## amorphous Si82Ta18 oxynitride with 5% N
ML-HSE results
remark: a learned potential made the glass
predicted electronic gap counting tail states: 4.36 eV

## AcLa3Ge4As4O24 (Cc, no. 9)
ML-r²SCAN, quasi-harmonic to first order results
αV/3 at 300 K (r2SCAN): 4.6 ×10⁻⁶ K⁻¹

## CoZn/ZrO2 stack
ML-r²SCAN results
remark: a learned potential made the glass; this method failed a lab check
effective work function: 3.86 eV

## Ag4Sc3PuS8 (R-3m, no. 166)
ML-r²SCAN results
effective mass of electrons: 7.6 m0

## BaNi2Si (Pmmn)
ML-r²SCAN results
shear modulus: 26.9 GPa

## Y22Mg7Zn33Cu2(210) surface (P4/mmm, no. 123)
ML-r²SCAN results
E_surf: 1.29 J m⁻²

## Cd3Rh/HfO2 stack
ML-r²SCAN results
remark: a learned potential made the glass; this method failed a lab check
effective work function: 3.84 eV

## crystalline ZrC/ZrO2 stack
ML-r²SCAN results
remark: a learned potential made the glass; this method failed a lab check
effective work function: 4.39 eV

## NaSr4SiS4 (Ccce, no. 68), neutral strontium vacancy defect, Sr-rich conditions
ML-r²SCAN results
formation enthalpy: 3.30 eV

## CuRhSc2(010) surface (P2_1/c, no. 14)
ML-RPBE results
RPBE-calculated nitrogen adsorption energy ΔE_N*: -1.33 eV

## In7GeIrO8(100) surface (F-43m, no. 216)
ML-r²SCAN results
E_surf: 0.95 J m⁻²

## La15Zr5Ag4Pb12 (R-3m, no. 166)
ML-r²SCAN results
shear modulus: 29.9 GPa

## F-43m AlAs(111)A covered by I4/mcm Nb5Si3(110)
ML-r²SCAN+rVV10 results
remark: this method failed a lab check
work of separation: 2.61 J m⁻²

## Y3V7O14 (P1, no. 1)
ML-r²SCAN results
bulk modulus: 172 GPa

## Cs2K2Li8PuThTe10(010) surface (P-1, no. 2)
ML-RPBE results
RPBE-calculated nitrogen adsorption energy ΔE_N*: 1.55 eV

## a-As53S25Te22
ML-r²SCAN+rVV10 results
remark: a learned potential made the glass
Young's modulus: 19.2 GPa